Ti₂OsSe₆ (No. 162) | ML-B3LYP, of the electrons alone, at long wavelengths | refraction index 4.08
SrGd2CaO5 (Immm) | ML-r²SCAN+U and HSE06 | refraction index 1.93
Co3Ga4(VO4)6 (P-1) | ML-HSE06, on the structure from r²SCAN+U, of the electrons alone, at long wavelengths | refraction index 2.10
Ca₇CdO₈ (No. 123) | ML-HSE06 | refraction index 1.88
BaNdGaTiO6 (C2/m) | ML-r²SCANh, of the electrons alone, at long wavelengths | refraction index 2.16
CrTaAsO₆ (No. 102) | ML-HSE06 | refraction index 2.25
CaBiFeNbO6 (Pc) | ML-HSE06 | refraction index 2.29
Pr(HF)(BF4)2F (P21/m) | ML-HSE06 | refraction index 1.384